Surrogate-model predictions

1. bismuth(0001)/palladium diantimonide (111): ML-predicted r2SCAN+rVV10 interface separation energy 1.2 J m-2
2. copper(100)/praseodymium oxytelluride (103): ML-predicted r2SCAN+rVV10 (remark: this method failed a lab check: work of separation) interface separation energy 1.31 J m-2
3. potassium magnesium fluoride (100)/Cu2ZnGeTe4(001): ML-predicted r2SCAN+rVV10 interface separation energy 0.37 J m-2
4. Zr3AlN(001)/silver sulfate (111): ML-predicted r2SCAN+rVV10 (remark: this method failed a lab check: work of separation) interface separation energy 2.39 J m-2
5. SrMg2Sb2(0001)/strontium fluoride (111): ML-predicted r2SCAN+rVV10 interface separation energy 0.61 J m-2
6. rhodium(100)/Cs2P3(001): ML-predicted r2SCAN+rVV10 (remark: this method failed a lab check: work of separation) interface separation energy 0.61 J m-2
7. ditantalum silicide (101)/Zr5Si3(10-11): ML-predicted r2SCAN+rVV10 interface separation energy 4.21 J m-2
8. Cu3Au(100)/AlInAs2(001) [zincblende (100)]: ML-predicted r2SCAN+rVV10 (remark: this method failed a lab check: work of separation) interface separation energy 1.78 J m-2
9. aluminum(111) on a lithium tantalate (10−10) substrate: ML-predicted r2SCAN+rVV10 (remark: this method failed a lab check: a work of adhesion's change between two substrates) work of interfacial separation per unit area 1.13 J m-2
10. Cmcm Zr3AlN(010) on P63/mmc Nb4AlC3(0001): ML-predicted r2SCAN+rVV10 interface separation energy 3.88 J m-2
11. Imm2 Cu2GeTe3(121) on P63mc MoN(11-20): ML-predicted r2SCAN+rVV10 interface separation energy 2.04 J m-2
12. lithium(110)/hafnium nitride (100): ML-predicted r2SCAN+rVV10 interface separation energy 1.45 J m-2
13. indium oxide (100)/Bi12GeO20(100): ML-predicted r2SCAN+rVV10 interface separation energy 1.25 J m-2
14. TiAl(101) on TaSi2(0001) (C40 structure): ML-predicted r2SCAN+rVV10 (remark: this method has passed no lab check, and failed one on pairs that react) work of interfacial separation per unit area 4.32 J m-2
15. copper(100)/BaNb7O9(001): ML-predicted r2SCAN+rVV10 interface separation energy 1.32 J m-2
16. Pm-3m Fe4N(111) on C2/m Lu2Si2O7(010): ML-predicted r2SCAN+rVV10 (remark: this method failed a lab check: work of separation) interface separation energy 1.45 J m-2
17. nickel diantimonide (010)/zirconium monotelluride (10-11): ML-predicted r2SCAN+rVV10 interface separation energy 2.1 J m-2
18. TbHg(111)/praseodymium hexaboride (111): ML-predicted r2SCAN+rVV10 interface separation energy 2.23 J m-2
19. yttrium diboride (10-11)/indium(101): ML-predicted r2SCAN+rVV10 interface separation energy 1.86 J m-2
20. P4/mmm FePt(101) on R-3m CaCN2(01-12): ML-predicted r2SCAN+rVV10 (remark: this method failed a lab check: work of separation) interface separation energy 0.7 J m-2
21. platinum(110)/nickel subsulfide (01-12): ML-predicted r2SCAN+rVV10 interface separation energy 4.12 J m-2
22. yttrium(0001) on an Al-terminated vanadium aluminum carbide (0001) substrate: ML-predicted r2SCAN+rVV10 (remark: this method has passed no lab check, and failed one on pairs that react) work of interfacial separation per unit area 2.75 J m-2
23. P63/mcm Nb5N6(10-10) on Pm-3m LiTl(100): ML-predicted r2SCAN+rVV10 interface separation energy 2.45 J m-2
24. CuAu(101) on a lanthanum gallate (120) substrate: ML-predicted r2SCAN+rVV10 (remark: this method failed a lab check: a work of adhesion's change between two substrates) work of interfacial separation per unit area 0.94 J m-2
25. Pa-3 PdSb2(100) on Pm-3m LaZn(111): ML-predicted r2SCAN+rVV10 interface separation energy 2.2 J m-2
26. Sr2Ru3O10(100)/Nb4AlC3(0001): ML-predicted r2SCAN+rVV10 interface separation energy 3.79 J m-2
27. ε-GaSe(0001)/tantalum(V) nitride (001): ML-predicted r2SCAN+rVV10 interface separation energy 0.4 J m-2
28. LaMg2(111)/tantalum diboride (0001): ML-predicted r2SCAN+rVV10 interface separation energy 3.86 J m-2
29. TbHg(111)/zirconium disilicide (010): ML-predicted r2SCAN+rVV10 interface separation energy 2.92 J m-2
30. P21/m ZrTe3(10-1) on Im-3m W(110): ML-predicted r2SCAN+rVV10 interface separation energy 2.4 J m-2
31. CuAu(001)/B13C2(01-15): ML-predicted r2SCAN+rVV10 interface separation energy 3.46 J m-2
32. neodymium monoselenide (100)/LaCu2(10-11): ML-predicted r2SCAN+rVV10 interface separation energy 1.33 J m-2